Estimated by a model fitted to DFT

compound  symmetry  system  theory  result
4H-carborundum  P63mc, #186  Zn-P pair (Zn_{Si}–P_{C})  surrogate DFT-HSE06  complex binding energy (Fermi energy at the conduction band edge, positive = bound) 1.32 eV
2H-MoS2  P63/mmc  Li on Mo's site next to N on S's site  ML-DFT-HSE06  complex binding energy (Fermi energy at mid-gap, positive = bound) 0.1 eV
wurtzite aluminium nitride  -  N-Mn pair (N_{i}–Mn_{Al})  ML-DFT-HSE06  complex binding energy (neutral pair from neutral constituents, positive = bound) 1.7 eV
diamond cubic elemental silicon  Fd-3m, #227  Mn-vacancy pair (Mn_{i}–V_{Si})  ML-estimated DFT-HSE06  complex binding energy (V_{Si}⁻ + Mn_{i}⁺ -> (V_{Si}–Mn_{i})⁰, positive = bound) 2.86 eV
CaF2  Fm-3m  Ti on Ca's site next to interstitial Cl  surrogate DFT-HSE06  complex binding energy (Ti_{Ca}⁺ + Cl_{i}⁻ -> (Ti_{Ca}–Cl_{i})⁰, positive = bound) 1.35 eV
monoclinic zirconium(IV) oxide  P21/c, #14  vacancy-La pair (V_{Zr}–La_{Zr})  estimated DFT-HSE06  complex binding energy (La_{Zr}⁻ + V_{Zr}⁴⁻ -> (La_{Zr}–V_{Zr})⁵⁻, positive = bound) -0.16 eV
wurtzite gallium mononitride  P63mc, #186  vanadium interstitial paired with an O interstitial  ML-DFT-HSE06  complex binding energy (O_{i}⁰ + vanadium_{i}³⁺ -> (O_{i}–vanadium_{i})³⁺, positive = bound) 0.93 eV
β-gallium sesquioxide  -  Sn-Ca pair (Sn_{Ga}–Ca_{Ga})  surrogate DFT-HSE06  complex binding energy (Ca_{Ga}⁰ + Sn_{Ga}⁺ -> (Ca_{Ga}–Sn_{Ga})⁺, positive = bound) 0.14 eV
c-boron nitride  -  F-Ca pair (F_{i}–Ca_{B})  ML-DFT-HSE06  complex binding energy (neutral pair from neutral constituents, positive = bound) 2.62 eV
zinc blende ZnS  F-43m, #216  vacancy-Ti pair (V_{S}–Ti_{Zn})  estimated DFT-HSE06  complex binding energy (neutral pair from neutral constituents, positive = bound) 0.84 eV
hafnium zirconate  Pc, #7  Fe-Ag pair (Fe_{i}–Ag_{Hf}), ordered alloy phase  ML-estimated DFT-HSE06  complex binding energy (Ag_{Hf}⁻ + Fe_{i}⁴⁺ -> (Ag_{Hf}–Fe_{i})³⁺, positive = bound) 1.64 eV
anatase (titanium(IV) oxide)  -  C-Be pair (C_{i}–Be_{Ti})  surrogate DFT-HSE06  complex binding energy (Be_{Ti}⁰ + C_{i}⁴⁺ -> (Be_{Ti}–C_{i})⁴⁺, positive = bound) 1.82 eV